ML-r2SCAN predicts that hexagonal AlGa3Rh2O9 in P63/mmc, No. 194 has a normal-incidence reflectance below the band gap of 0.146. ML-HSE06 gives orthorhombic MnPS3NO3 in Cmc21, No. 36 a normal-incidence reflectance below the band gap of 0.084. ML-r²SCAN and r²SCAN+rVV10 predicts that monoclinic Ag2Ga2Te3Se in C2, No. 5 has a normal-incidence reflectance below the band gap of 0.258. ML-r²SCAN+U and HSE06 gives monoclinic MnW(ClO4)2 in P21/m, No. 11 a normal-incidence reflectance below the band gap of 0.076. ML-r2SCAN gives orthorhombic NaBSb2F10 in Cmcm, No. 63 a normal-incidence reflectance below the band gap of 0.0445. ML-HSE06 gives CaMg2O4 in Pbcm a normal-incidence reflectance below the band gap of 0.073. ML-HSE06 predicts that La3Mn2SbO9 in P-3m1 has a normal-incidence reflectance below the band gap of 0.121. ML-r²SCAN and r²SCAN+rVV10 predicts that rhombohedral Ba3Y2Te2S4 in R-3m, No. 166 has a normal-incidence reflectance below the band gap of 0.169. ML-r²SCAN+U and HSE06 predicts that monoclinic MnMo(PO4)2 in P21/m, No. 11 has a normal-incidence reflectance below the band gap of 0.081. ML-HSE06 gives triclinic RbGaOF3 in P-1, No. 2 a normal-incidence reflectance below the band gap of 0.0344. ML-HSE06 predicts that monoclinic BeNb2O3(PO4)2 in Cm, No. 8 has a normal-incidence reflectance below the band gap of 0.090. ML-r2SCAN predicts that rhombohedral Sr6CaHf(BSe3)6 in R-3, No. 148 has a normal-incidence reflectance below the band gap of 0.161. ML-r²SCAN+U and HSE06 gives ZnNiPdO4 in P4122 a normal-incidence reflectance below the band gap of 0.174. ML-PBEsol+U gives Bi2CuO4 in P4/ncc a normal-incidence reflectance below the band gap of 0.200. ML-r2SCAN gives orthorhombic BaV2O6 in Pnma, No. 62 a normal-incidence reflectance below the band gap of 0.126. ML-HSE06 predicts that rhombohedral ZnAlSiO4F in R-3, No. 148 has a normal-incidence reflectance below the band gap of 0.0541. ML-HSE06 predicts that Y2(SO4)3 in R-3c has a normal-incidence reflectance below the band gap of 0.0395. ML-r²SCAN and r²SCAN+rVV10 predicts that triclinic BaFr2SnTe3Se in P1, No. 1 has a normal-incidence reflectance below the band gap of 0.150. ML-HSE06 predicts that Sr5TeSe4 in I4/m has a normal-incidence reflectance below the band gap of 0.139. ML-r2SCAN predicts that monoclinic Mg3P3N7 in P2/c, No. 13 has a normal-incidence reflectance below the band gap of 0.111. ML-HSE06 predicts that Sn4Zr3TiO12 in Pm has a normal-incidence reflectance below the band gap of 0.153. ML-r²SCAN+U+rVV10 and HSE06 gives triclinic CoN2Te2O4F12 in P-1, No. 2 a normal-incidence reflectance below the band gap of 0.0431. ML-r2SCAN gives rhombohedral Mg2RuPbO6 in R3, No. 146 a normal-incidence reflectance below the band gap of 0.254. ML-HSE06 gives cubic perovskite CsMgF3 a normal-incidence reflectance below the band gap of 0.0405. ML-HSE06 predicts that monoclinic Na2LaDyPd2O6 in P21, No. 4 has a normal-incidence reflectance below the band gap of 0.134. ML-r2SCAN gives Cs3V5S14 in P31m a normal-incidence reflectance below the band gap of 0.211. ML-r2SCAN predicts that tetragonal MgHfWO6 in P42nm, No. 102 has a normal-incidence reflectance below the band gap of 0.136. ML-HSE06 predicts that Na2Si2O5 in P21/c has a normal-incidence reflectance below the band gap of 0.0416. ML-r2SCAN predicts that Ag2HgGeS4 in Pnn2 has a normal-incidence reflectance below the band gap of 0.215. ML-r²SCAN+U and HSE06 predicts that monoclinic CaSrSi2O6 in C2/c, No. 15 has a normal-incidence reflectance below the band gap of 0.0577. ML-r²SCAN and PBEsol+U gives orthorhombic MnThSe3 in Cmcm, No. 63 a normal-incidence reflectance below the band gap of 0.278. ML-HSE06 predicts that orthorhombic Mn2HfTeO8 in Cmmm, No. 65 has a normal-incidence reflectance below the band gap of 0.132.